Properties predicted by machine learning for possibly hypothetical materials:

Crystal & Space group & Method & c-axis electron effective mass [m_0] \\
\hline
YLa3Rb4S8 & R-3m & ML-r2SCAN+rVV10 & 0.74 \\
Bi3KO4Cl2 & Amm2 & ML-r2SCAN & 1.90 \\
Ti2ZnMgTe6 & P-1 & ML-r2SCAN & 1.42 \\
Nd2Te3 & Pnma & ML-r2SCAN & 0.37 \\
Zn2Si2S6 & R-3 & ML-r2SCAN+rVV10 & 1.43 \\
Cu6CaCO6 & P2/c & ML-r2SCAN & 1.99 \\
AlCaSe2 & Amm2 & ML-r2SCAN+rVV10 & 0.66 \\
Li4Ag4TeSe7 & P21/c & ML-r2SCAN+rVV10 & 0.34 \\